Rough figures, taken from calculations and perturbed at random.

Using approximate HSE06 + SOC, we find that the shift of the electron barrier for As for Si in the film (site 1, with 1 Ti and 3 Si as neighbours) at a contact of amorphous Ti0.50Si0.50 on Si, sample 10 is about -0.06 eV.
For the complex formed by a N-on-O substitution and a Zr-on-Ga substitution in monoclinic gallium sesquioxide (remark: N_O–Zr_Ga(+5) may not be converged; the host may rearrange around N_O–Zr_Ga(+5)), the transition level above valence band (+5/+2) expected from approximate HSE06 hybrid DFT is 0.72 eV.
This section concerns vacancy-assisted diffusion of substitutional Sn on Zn sites in wurtzite zinc monoxide (net charge 0), whose top of the highest hop in which the guest moves in approximate r2SCAN meta-GGA is 1.28 eV.
At the approximate r2SCAN+rVV10 with HSE06 band edges level, the electron barrier for an orthorhombic CuTe(001) contact on monoclinic Te₂O₅(100) (remark: this method failed a lab check: a barrier's change between two metals on one substrate) is 1.61 eV.
Property: hole barrier; system: a ZrSi/SiGe(110) Schottky junction; approximate r2SCAN with HSE06 band edges value: about 0.57 eV.
According to approximate HSE06 hybrid DFT, the transition level below conduction band (+5/+3) for N on O's site next to Ti on Hf's site in monoclinic HfO2 (P21/c) (remark: the host may rearrange around N_O–Ti_Hf(+5)) equals about 4.56 eV.
Note on the cubic SiC₂N₄(111)/rhombohedral AlF₃(0001) interface: valence offset (film less substrate) with approximate r2SCAN+rVV10 with HSE06 band edges is 5.3 eV.
For the segregation energy (from the interior of Si0.5Ge0.5) of P substituting for Ge or Si at the Si₀.₅Ge₀.₅/Si(001) heterointerface (1.69×10¹⁴ per cm²) (remark: the alloy is an ordered stand-in), approximate r2SCAN meta-GGA yields -0.12 eV.
In the approximate HSE06 + SOC description of In0.1875Ga0.8125As0.75P0.25/Al0.875Ga0.125As on AlAs0.6875P0.3125(001), the hole barrier from the first layer into the second is about 0.27 eV.
The approximate r2SCAN+rVV10 with HSE06 band edges result for the conduction offset (film less substrate) of the orthorhombic ScAlN₂(010) [wurtzite (10-10)]/t-ZrO₂(001) interface is 0.99 eV.
For the complex formed by a C-on-O substitution and a Sr-on-Zr substitution in m-zirconium(IV) oxide, the metastable transition level above valence band (-3/-4) expected from approximate HSE06 hybrid DFT is about 3.69 eV.
